Estimated by a model fitted to DFT

Ru(0001) coating on Mo-terminated SrMoO<sub>3</sub>(001)
functional: ML-r2SCAN+rVV10
remark: this method has passed no lab check, and failed one on pairs that react
work of separation W<sub>sep</sub>: 3.02 J/m^2

tetragonal CoPt(100)/orthorhombic BaCeO<sub>3</sub>(001) stack
functional: ML-r2SCAN+rVV10
remark: this method failed a lab check: work of separation
work of separation W<sub>sep</sub>: 1.86 J/m^2